Estimates, from a fitted model

compound | ML-estimated Vickers hardness [GPa]
Rb5Fe3F14: 1.5
Cmcm LuGa: 3.8
GaMnAg2: 1.7
Ag8In0.25Sn0.75: 2.4
LuNiGe3: 4.3
Zr3C2: 12
AgB3: 14
B4W3: 30